These calculated values have been blurred a little, so none is exact.

The short answer is that the approximate DFT (r2SCAN) upper bound on the migration barrier (in all three dimensions) for Ga migration by the vacancy mechanism in NiSi (Pnma, orthorhombic, on Ni's site, paired with a vacancy of Ni) is about 2.4 eV.
In the case of the sulfur dopant replacing germanium at site 7 of plane 1, next to 3 Ti, 2 Ge and 1 Si atoms, in an amorphous Ti<sub>0.50</sub>(Si,Ge)0.50 contact to Si<sub>0.5</sub>Ge<sub>0.5</sub> (wide sample 3), the shift of the electron barrier from approximate r2SCAN (Ansatz, on VASP's structure, k points: 3) is about 0.03 eV.
Modelling cubic ZnS (110) on an orthorhombic BaSiO<sub>3</sub> (001) substrate with approximate r2SCAN+rVV10 with HSE06 band edges, one finds that the conduction offset (film less substrate) is -1.38 eV.
Density functional theory with approximate r2SCAN with HSE06 band edges puts the hole barrier for an α-FeSi<sub>2</sub>/3C-SiC (110) Schottky contact (remark: this method failed its lab check) at about 1.68 eV.
The approximate r2SCAN+rVV10 number for the work of separation of hexagonal MoN (10-10) on a cubic ZnSe (100) substrate (remark: this method failed a lab check: work of separation) is about 1.9 J/m².
Property: transition level below conduction band (0/-1); system: the silicon-sulfur pair (Si<sub>C</sub>–S<sub>C</sub>) in cubic C (Fd-3m); approximate hybrid DFT (HSE06) value: 0.2 eV.
Applied to diffusion of the In<sub>Ge</sub>-V<sub>Ge</sub> complex in rutile GeO<sub>2</sub> (5- charge state) (remark: The guest and the vacancy have formal charges of one sign, so they may repel, and be kept together only by the definition), approximate DFT (r2SCAN) gives the upper bound on the migration barrier (in all three dimensions) as about 3.09 eV.
When the B_Si impurity at film site 3 in wide sample 8 of the Si/a-Ti<sub>0.50</sub>Si<sub>0.50</sub> interface (local coordination 6 Ti + 1 Si) is treated with approximate HSE06 + SOC, the shift of the electron barrier is -0.1 eV.
Evaluating the electron barrier for a L21 Co<sub>2</sub>FeAl (110)/cubic La<sub>2</sub>Hf<sub>2</sub>O<sub>7</sub> (110) Schottky contact (remark: this method failed a lab check: a barrier's change between two metals on one substrate) with approximate r2SCAN+rVV10 with HSE06 band edges gives 2.47 eV.
For the upper bound on the migration barrier (in all three dimensions) of Mg migration by the interstitial mechanism in BeO (P63mc, wurtzite, charge +2) (remark: In r2SCAN a form with the displaced host atom further from the guest, or the host further rearranged, lies up to 0.2 eV below the lowest compact form), approximate DFT (r2SCAN) yields about 1.33 eV.
What does approximate DFT (r2SCAN) give for the lowest energy found relative to the nearest pair (charge +1, 3.08 Å apart) of the oxygen-gallium pair (O<sub>N</sub>–Ga<sub>Al</sub>) in AlN? 0.0 eV.
We report the approximate DFT (r2SCAN) segregation energy (from the interior of GaN) for Te in place of N at the interface of AlN on GaN(0001) (2.85×10¹⁴ per cm²) as about 0.03 eV.
For a system consisting of a Σ13(134) grain boundary in Rh with F in hole 2, the approximate r2SCAN (VASP, on a learned potential's structure, coarse mesh) segregation energy per defect is -2.55 eV.
Entry for the vacancy-nitrogen pair (V<sub>O</sub>–N<sub>O</sub>) in cubic Y<sub>2</sub>O<sub>3</sub>: approximate PBE0 binding energy (positive if they attract) (N_O(-1) + v_O(-1) → N_O–v_O(-2)) = about -0.49 eV.
The approximate r2SCAN+rVV10 with HSE06 band edges valence offset (film less substrate) for Pbam PbZrO3(100) on I-42d CuGaTe2(110) is -1.14 eV.
